Rough figures, taken from calculations and perturbed at random

approximate HSE06 gives W_i(+2) in SnO (P4/nmm) (tetragonal, unpaired electrons: 2) (remark: The search reached its limit of time before it had tried every likely hop, so a lower path is likelier than usual; r2SCAN's barrier changed by +0.36 eV from the smaller supercell to the larger, so it may not be converged in the cell's size; If the spin changes on the way, to 0 unpaired electrons, the barrier in r2SCAN could be as low as 2.15 eV; If the spin changes on the way, to 0 unpaired electrons, the barrier in HSE06 could be as low as 2.08 eV) a migration barrier (within the (0 0 1) plane) of 2.73 eV.
approximate r2SCAN gives interstitially diffusing Si with charge +4 in In2O3 (Ia-3) (bixbyite) a diffusion barrier (in all three dimensions) of 2.09 eV.
approximate r2SCAN gives Cl(i) [+1] in rhombohedral LiTaO3 an energy barrier for diffusion (excluding formation) (in all three dimensions) of 1.21 eV.
approximate r2SCAN predicts that B migration by the interstitial mechanism in Cu (Fm-3m) (fcc) has a migration barrier (in all three dimensions) of 0.94 eV.
approximate r2SCAN gives mobile interstitial Ti [+2] in rutile GeO2 (remark: At the highest saddle the closed shell isn't the lowest electronic state) a migration barrier (along [0 0 1]) of 2.11 eV.
approximate r2SCAN gives interstitially diffusing Ni in charge state 0 in InP (F-43m) (zinc-blende) a migration enthalpy (in all three dimensions) of 0.73 eV.
approximate r2SCAN gives interstitially diffusing Sn carrying total charge +2 in MoS2 (P63/mmc) (bulk 2H) (remark: r2SCAN's barrier changed by -0.30 eV from the smaller supercell to the larger, so it may not be converged in the cell's size) a migration barrier (within the (0 0 1) plane) of 1.63 eV.
approximate r2SCAN gives migration of interstitial sulfur in AlN (P63mc) (wurtzite, charge -2) (remark: r2SCAN's barrier changed by +0.35 eV from the smaller supercell to the larger, so it may not be converged in the cell's size) a migration barrier (within the (0 0 1) plane) of 1.11 eV.
approximate HSE06 gives migration of interstitial Br in HfO2 (P21/c) (monoclinic, charge +1) a migration barrier (within the (1 0 0) plane) of 1.53 eV.
approximate r2SCAN predicts that interstitial Sn atoms, q = +4 in TiO2 (anatase) (remark: In r2SCAN a form with the displaced host atom further from the guest, or the host further rearranged, lies up to 0.2 eV below the lowest compact form) has an energy barrier for diffusion (excluding formation) (in all three dimensions) of 1.38 eV.
approximate HSE06 predicts that the Te_Si–V_Si complex, q = -2 in 4H-SiC has an activation energy for migration (within the (0 0 1) plane) of 4.9 eV.
approximate r2SCAN predicts that Ag migration by the interstitial mechanism in Al2O3 (R-3c) (corundum, charge +1) has a migration energy (within the (0 0 1) plane) of 1.89 eV.
approximate r2SCAN gives the interstitial Ta atom in the +2 charge state in zinc-blende GaP (unpaired electrons: 3) (remark: If the spin changes on the way, to 1 unpaired electrons, the barrier in r2SCAN could be as low as 1.89 eV; If the spin changes on the way, to 1 unpaired electrons, the barrier in HSE06 could be as low as 2.06 eV) a migration energy (in all three dimensions) of 1.81 eV.
approximate HSE06 predicts that Ag on interstitial sites with charge 0 in cubic BN (unpaired electrons: 1) has a rate-limiting migration barrier (in all three dimensions) of 2.29 eV.
approximate r2SCAN gives interstitially diffusing Fe, q = 0 in monoclinic ZrO2 (unpaired electrons: 2) an energy barrier for diffusion (excluding formation) (within the (1 0 0) plane) of 1.94 eV.
approximate r2SCAN predicts that Mn atom at an interstitial site in the +3 charge state in Ga2O3 (C2/m) (β-phase, unpaired electrons: 4) has a hopping barrier for long-range diffusion (along [0 1 0]) of 0.38 eV.
approximate r2SCAN gives Br migration by the interstitial mechanism in C (Fd-3m) (diamond-cubic, charge -1) (remark: r2SCAN's barrier changed by +0.36 eV from the smaller supercell to the larger, so it may not be converged in the cell's size) an energy barrier for diffusion (excluding formation) (in all three dimensions) of 6.29 eV.
approximate r2SCAN predicts that Fe on interstitial sites carrying total charge +1 in GaSb (zinc-blende, unpaired electrons: 3) (remark: The search reached its limit of time before it had tried every likely hop, so a lower path is likelier than usual; The lowest form's or the saddle's largest moves, in the smaller cell and then in HSE06, add up to over 0.8 Å, so HSE06's value is less sure) has a diffusion barrier (in all three dimensions) of 0.76 eV.